| Compound | Symmetry | Case | Functional | Remark | Result |
|---|---|---|---|---|---|
| CdInAsS | R3m | Tb on Cd's site | ML-HSE06 | further charges may be stable; 4f levels left out | (+/0) defect level above the top of the valence band 0.89 eV |
| HgBe3Se4 | I-42m | - | ML-HSEsol | - | total (electronic + ionic) dielectric constant 9.9 |
| Cs3VF6 | P21/c | - | ML-HSE06 | - | enthalpy of formation -3.10 eV per atom |
| CaLaZn4 (110) | F-43m | - | an ML model of the study of adsorption in HSE06+D4 (starting from r2SCAN's structures) | - | energy change on hydrogen adsorption using the HSE06 hybrid functional with Grimme's D4 dispersion -0.66 eV |
| YAu on a CdS (0001) substrate | - | - | ML-r2SCAN | - | interfacial energy σ -1.75 J/m2 |
| Nb8FeSi3 (110) | P422 | - | ML-r2SCAN | - | work function φ 3.94 eV |
| V (111) on top of AlF3 (01-12) | - | - | ML-r2SCAN+rVV10 with HSE06 band edges | this method failed a lab check | electron injection barrier 2.63 eV |
| HfSiS–monolayer h-BN interface | - | - | ML-r2SCAN+rVV10 with HSE06 band edges | this method failed a lab check | electron injection barrier 3.63 eV |
| TaN (11-20) [P-62m] on top of AlF3 (0001) | - | - | ML-r2SCAN+rVV10 with HSE06 band edges | this method failed a lab check | electron injection barrier 4.25 eV |
| KLi2FeO3 | Cmcm | - | ML-r2SCAN | - | shear modulus 38.2 GPa |
| CoPdP | P4/nmm | neutral Pd-site vacancy (V_Pd), μ_Pd at the Pd-rich limit | ML-r2SCAN | - | ΔEf 0.89 eV |
| Y2Al13BN16 | Cm | - | ML-HSE06 | - | high-frequency dielectric constant ε∞ 4.51 |
| Rb2VCl6 | Immm | - | ML-r2SCAN+U+rVV10 | - | hole mass 3.4 mₑ |
| BaCa5Te6 | C2/m | - | ML-r2SCAN and r2SCAN+rVV10 | - | total (electronic + ionic) dielectric constant 11.7 |
| ZrH on a β-Ga2O3 (100) substrate | - | - | ML-r2SCAN with HSE06 band edges | this method failed a lab check | electron injection barrier 0.19 eV |
| ZnS | P6_3mc | Li at the Zn position (Li_Zn), at the chemical potential limit most favorable to the defect | ML-r2SCAN with HSE06 band edges | further charges may be stable | formation energy (EF = Eg/2) -0.19 eV |